{"compound": "In0.125Ga0.875As0.8125P0.1875–InGaP (In fraction 0.75) heterointerface, coherently strained to (001)-oriented In0.0625Al0.9375P", "method": "ML-HSE06 + spin-orbit coupling", "estimated band gap E_g of In0.125Ga0.875As0.8125P0.1875 [eV]": 1.42}
{"compound": "AlGaSb (Al fraction 0.9375)–In0.4375Al0.5625As0.25Sb0.75 heterointerface, coherently strained to (110)-oriented GaSb", "method": "ML-HSE06 + spin-orbit coupling", "estimated band gap E_g of Al0.9375Ga0.0625Sb [eV]": 1.41}
{"compound": "InGaSb (In fraction 0.5)–InGaSb (In fraction 0.375) heterointerface, coherently strained to (001)-oriented InAs", "method": "ML-HSE06 + spin-orbit coupling", "estimated band gap E_g of In0.5Ga0.5Sb [eV]": 0.318}
{"compound": "In0.0625Al0.6875Ga0.25N/In0.375Al0.625N on Al0.3125Ga0.6875N(0001)", "method": "ML-HSE06 + spin-orbit coupling", "estimated band gap E_g of In0.0625Al0.6875Ga0.25N [eV]": 4.34}
{"compound": "Al0.3125Ga0.6875As0.75P0.25/In0.5Ga0.5P on In0.25Ga0.75As(001)", "method": "ML-HSE06 + spin-orbit coupling", "estimated band gap E_g of Al0.3125Ga0.6875As0.75P0.25 [eV]": 1.59}
{"compound": "InGaAs (In fraction 0.1875)–ZnSSe (Se fraction 0.5625) heterointerface, coherently strained to (001)-oriented GaAs", "method": "ML-HSE06 + spin-orbit coupling", "estimated band gap E_g of In0.1875Ga0.8125As [eV]": 1.04}
{"compound": "AlSb/In0.1875Al0.8125As0.6875Sb0.3125 on GaSb(001)", "method": "ML-HSE06 + spin-orbit coupling", "estimated band gap E_g of AlSb [eV]": 1.46}
{"compound": "Si0.875Ge0.0625Sn0.0625/Ge0.90625Sn0.09375 on Ge(110)", "method": "ML-HSE06 + spin-orbit coupling", "estimated band gap E_g of Si0.875Ge0.0625Sn0.0625 [eV]": 0.83}
{"compound": "GaAsSb (Sb fraction 0.125)–InGaSb (In fraction 0.6875) heterointerface, coherently strained to (001)-oriented InP", "method": "ML-HSE06 + spin-orbit coupling", "estimated band gap E_g of GaAs0.875Sb0.125 [eV]": 0.534}
{"compound": "InSb–AlGaSb (Al fraction 0.6875) heterointerface, coherently strained to (001)-oriented InP", "method": "ML-HSE06 + spin-orbit coupling", "estimated band gap E_g of InSb [eV]": 0.108}
{"compound": "GaSb–InAsP (P fraction 0.75) heterointerface, coherently strained to (110)-oriented InP", "method": "ML-HSE06 + spin-orbit coupling", "estimated band gap E_g of GaSb [eV]": 0.518}
{"compound": "MgSeTe (Te fraction 0.75)–InAlSb (In fraction 0.375) heterointerface, coherently strained to (001)-oriented MgS0.125Te0.875", "method": "ML-HSE06 + spin-orbit coupling", "estimated band gap E_g of MgSe0.25Te0.75 [eV]": 2.84}
{"compound": "Al0.4375Ga0.5625As0.375P0.625–InGaAs (In fraction 0.4375) heterointerface, coherently strained to (001)-oriented In0.5Al0.5Sb", "method": "ML-HSE06 + spin-orbit coupling", "estimated band gap E_g of Al0.4375Ga0.5625As0.375P0.625 [eV]": 0.251}
{"compound": "GaAsP (P fraction 0.625)–AlGaAs (Al fraction 0.1875) heterointerface, coherently strained to (001)-oriented GaAs", "method": "ML-HSE06 + spin-orbit coupling", "estimated band gap E_g of GaAs0.375P0.625 [eV]": 1.69}
{"compound": "AlAsSb (Sb fraction 0.1875)–AlGaAs (Al fraction 0.75) heterointerface, coherently strained to (001)-oriented GaAs0.9375Sb0.0625", "method": "ML-HSE06 + spin-orbit coupling", "estimated band gap E_g of AlAs0.8125Sb0.1875 [eV]": 1.56}
{"compound": "Al0.4375Ga0.5625As0.4375Sb0.5625/In0.9375Al0.0625As0.8125P0.1875 on InAs(001)", "method": "ML-HSE06 + spin-orbit coupling", "estimated band gap E_g of Al0.4375Ga0.5625As0.4375Sb0.5625 [eV]": 0.91}